crystal & space group & system & method & remark & result \\
\hline
monolayer PbI2 on ZrSiSe & - & - & ML-r2SCAN+rVV10 & - & unrelaxed work of separation 0.21 J/m² \\
C5H5Cu2Cl2BrS & No. 14 & - & ML-r2SCAN+rVV10 & - & mean electron mass 4.0 electron masses \\
iridium(111) deposited on rutile-structured zinc fluoride (100) & - & - & ML-r2SCAN+rVV10 & this method failed a lab check & work of separation 0.68 J/m² \\
NbSn2F8 & No. 8 & - & ML-r²SCAN & without LO-TO splitting & top optical phonon 618 cm⁻¹ \\
zirconium disulfide monolayer supported on copper(100) & - & - & ML-r2SCAN+rVV10 & - & unrelaxed work of separation 1.27 J/m² \\
AgLuCaSe3 & No. 11 & - & ML-r2SCAN+rVV10 & - & shear modulus 24.6 GPa \\
BaS2O6F2 & P-3m1 & F vacancy & ML-r2SCAN with HSE06 band edges & further charges may be stable & transition level above valence band (0/-1) 4.14 eV \\
MgCu2GeSe3S & No. 8 & - & ML-r2SCANh & - & static permittivity 9.9 \\
WSi2N4 monolayer supported on niobium nitride (100) & - & - & ML-r2SCAN+rVV10 & - & unrelaxed work of separation 0.57 J/m² \\
Se in Ni at 850 K & - & - & ML-r²SCAN & - & free energy of segregation to grain boundaries -0.88 eV \\
Re3Ti on top of amorphous silica & - & - & ML-r²SCAN & a learned potential made the glass; this method failed a lab check & effective work function 4.00 eV \\
Im-3m Na(110) on F-43m ScPdSb(110) & - & - & ML-r2SCAN+rVV10 with HSE06 band edges & this method failed a lab check & electron barrier 0.45 eV \\
Ta3GaBi2O12 & No. 7 & - & ML-r2SCAN+U & - & energy of formation -2.56 eV per atom \\
rhombohedral alumina(0001)/Ca3BN3(110) & - & - & ML-r2SCAN+rVV10 with HSE06 band edges & - & valence offset (film less substrate) -4.27 eV \\
monolayer SnSe2 on Nb(110) & - & - & ML-r2SCAN+rVV10 with HSE06 band edges & this method failed a lab check & electron barrier 0.59 eV \\
PtBa4O6 & No. 167 & - & ML-HSE06 & - & electronic permittivity 4.28 \\
Ga2IrNiHf & No. 129 & - & ML-r²SCAN & - & predicted band gap 0.00 eV \\
GaHo3S6(100) surface & No. 36 & from the bulk band edges & ML-r2SCAN+rVV10 & 4f levels left out & ionization potential 5.83 eV \\
PdRh3Ca2Sb4 & No. 25 & - & ML-r²SCAN & - & plasma frequency 3.87 eV \\
SnGa2Sc6 & No. 71 & - & ML-r²SCAN & - & resistivity at 300 K 152 μΩ cm \\
β-In0.5Al1.5O3/β-AlGaO3 interface grown on β-Al0.75Ga1.25O3(010) & - & - & an ML model of a dielectric-dependent hybrid+SOC & this method failed a lab check & hole barrier from the first layer into the second -0.21 eV \\
RhPb2 on ZnS(110) & - & - & ML-r²SCAN & - & interface energy 0.69 J/m² \\
ordered Zr0.75Hf0.25Os2(11-20) surface & No. 156 & - & ML-r²SCAN & - & surface energy 2.78 J/m² \\
Hf3BN5 & No. 55 & - & ML-r²SCAN & without LO-TO splitting & top optical phonon 1222 cm⁻¹ \\